At the ML-DFT (r2SCAN) level, Zr4MnIr2 [R-3m, rhombohedral] shows a reflectance (633 nm) of 49.5 %.

At the ML-DFT (r2SCAN) level, La2Pd6P3 [P-62m, hexagonal] shows a reflectance (633 nm) of 51.2 %.

At the ML-DFT (r2SCAN) level, Ni12FeB5 [Immm, orthorhombic] shows a reflectance (633 nm) of 64.0 %.

At the ML-DFT (r2SCAN) level, Pt8Zn2B [C2/m] shows a reflectance (633 nm) of 64.5 %.

According to ML-DFT (r2SCAN), SrZn2Al3 [P6/mmm, hexagonal] has a reflectance (633 nm) of 66.3 %.

According to ML-DFT (r2SCAN), Cr2SnN [R3m, rhombohedral] has a reflectance (633 nm) of 53.1 %.

According to ML-DFT (r2SCAN), Li9La9Cu6Mo3Pd4Au3 [Pm] has a reflectance (633 nm) of 57.1 %.

At the ML-DFT (r2SCAN) level, Zn4NiCu [P6_222, hexagonal] shows a reflectance (633 nm) of 57.7 %.